ML-r2SCAN predicts that orthorhombic Ba2MgRh2 (space group Pmn2_1) has a R at λ = 450 nm of 49.4 %.
ML-r2SCAN predicts that tetragonal Ba2Fe3IrSi4 (space group P-4m2) has a R at λ = 450 nm of 39.3 %.
ML-r2SCAN+rVV10 gives Cu2ScNb2O4Ge2 (space group I4/mmm) a R at λ = 450 nm of 42.6 %.
ML-r2SCAN predicts that Ni2NSi4 (space group R-3m) has a R at λ = 450 nm of 41.5 %.
ML-r2SCAN gives monoclinic BiMg2In8 (space group C2/m) a R at λ = 450 nm of 84.6 %.
ML-r2SCAN predicts that hexagonal ordered Cd0.5Zn0.5 (space group P-6m2) has a R at λ = 450 nm of 84.8 %.
ML-r2SCAN predicts that monoclinic Fe9Co2 (space group C2/m) has a R at λ = 450 nm of 50.5 %.
ML-r2SCAN predicts that tetragonal ThTcCo3 (space group I4/mmm) has a R at λ = 450 nm of 58.4 %.
ML-r2SCAN gives tetragonal Ir5CoAs (space group P4/mmm) a R at λ = 450 nm of 64.2 %.
ML-r2SCAN+rVV10 predicts that trigonal AuIn3P2Te2 (space group P3m1) has a R at λ = 450 nm of 36.4 %.
ML-r2SCAN predicts that hexagonal PrSc3In3Ga6Co2Cu (space group P-62m) has a R at λ = 450 nm of 55.0 %.
ML-r2SCAN predicts that orthorhombic Y4Sc3Al3Zn2 (space group Amm2) has a R at λ = 450 nm of 46.7 %.